Machine-learning estimates, not calculations

4H-SiC, Cr(i)–Ag(Si); ML-predicted HSE06 (remark: shallow levels aren't counted); transition level above valence band (+1/0) 0.63 eV
α-quartz SiO2 (P3_221), Re(Si)–F(O); surrogate HSE06 (remark: shallow levels aren't counted); transition level above valence band (-1/-2) 7.22 eV
baddeleyite (ZrO2), Ni(i)–K(Zr); ML-HSE06 (remark: shallow levels aren't counted); transition level above valence band (+1/0) 1.2 eV
GaN (gallium nitride), Ga(i)–O(N); ML-predicted HSE06 (remark: shallow levels aren't counted); transition level above valence band (+1/0) 2.78 eV
baddeleyite-type HfO2, Nb(Hf)–Be(Hf); estimated HSE06 (remark: shallow levels aren't counted); transition level above valence band (+2/+1) 0.51 eV
InP (indium phosphide), complex formed by interstitial vanadium and a substitutional gallium impurity at the indium site; ML-predicted HSE06 (remark: shallow levels aren't counted); transition level above valence band (+2/+1) 0.7 eV
ZnO (zinc oxide), Li(i)–Ta(Zn); surrogate HSE06 (remark: shallow levels aren't counted); transition level above valence band (+3/+2) 1.72 eV
MgO (magnesium oxide), Co(i)–F(O); ML-predicted HSE06 (remark: shallow levels aren't counted); transition level above valence band (+3/+2) 2.48 eV
alpha-Al2O3 (R-3c), Ta on Al's site next to Y on Al's site; ML-estimated HSE06 (remark: shallow levels aren't counted); transition level above valence band (-1/-2) 7.35 eV
CuAu-I ordered In0.5Ga0.5As (P-4m2), V(Ga)–B(Ga), ordered alloy phase; ML-predicted HSE06 (remark: shallow levels aren't counted); transition level above valence band (-1/-2) 0.31 eV
InGaZnO4 (indium gallium zinc oxide) (P2/m), V(Zn)–Ti(Ga), ordered alloy phase; surrogate HSE06 (remark: shallow levels aren't counted); transition level above valence band (+1/-1) 0.81 eV
alpha-quartz GeO2, Si(Ge)–Na(Ge); surrogate HSE06 (remark: shallow levels aren't counted); transition level above valence band (+1/0) 1.43 eV
β-Ga2O3 (C2/m), Li(Ga)–B(Ga); surrogate HSE06 (remark: shallow levels aren't counted); transition level above valence band (0/-1) 1.43 eV
tungstenite (WS2) (P6_3/mmc), Si(W)–Al(W); ML-predicted HSE06 (remark: shallow levels aren't counted); transition level above valence band (-1/-2) 0.51 eV
A-type La2O3, Cl(i)–C(La); estimated HSE06 (remark: shallow levels aren't counted); transition level above valence band (+1/0) 2.26 eV
rhombohedral AlLaO3 (R-3c), Y(Al)–Se(O); ML-estimated HSE06 (remark: shallow levels aren't counted); transition level above valence band (+4/+2) 0.74 eV
bixbyite In2O3, Sc(In)–C(O); ML-predicted HSE06 (remark: shallow levels aren't counted); transition level above valence band (+4/+2) 2.21 eV
AlN (aluminum nitride), Al(i)–Zr(Al); ML-predicted HSE06 (remark: shallow levels aren't counted); transition level above valence band (+3/+2) 2.63 eV
rutile SnO2 (P4_2/mnm), V(O)–Ni(Sn); ML-HSE06 (remark: shallow levels aren't counted); transition level above valence band (+1/0) 0.99 eV
cubic Y2O3 (Ia-3), Ge on Y's site next to S on O's site; ML-HSE06 (remark: shallow levels aren't counted); transition level above valence band (-2/-3) 5.22 eV
HfSiO4 (I4_1/amd), Mg(Si)–Cu(Si); estimated HSE06 (remark: shallow levels aren't counted); transition level above valence band (+1/0) 0.6 eV
c-BN, K(i)–O(N); ML-predicted HSE06 (remark: shallow levels aren't counted); transition level above valence band (+1/0) 3.98 eV
anatase TiO2, S(O)–Cu(Ti); ML-HSE06 (remark: shallow levels aren't counted); transition level above valence band (+5/+3) 1.6 eV
GaP (gallium phosphide), C(i)–O(P); surrogate HSE06 (remark: shallow levels aren't counted); transition level above valence band (+1/0) 0.9 eV